Estimates, from a fitted model

The ML-estimated C33 of cobalt iodide (CoI₃) (R3̄c, rhombohedral) takes the value 107 GPa.

The ML-estimated lattice part of the thermal conductivity of PbCo₃S₃I₂Cl₃ takes the value 2.4 W/(m K).

The ML-estimated volume resistivity of strontium iron silicide (SrFeSi) takes the value 100 μΩ-cm.

The ML-estimated energy gap of LuSbF₈ takes the value 4.49 electronvolts.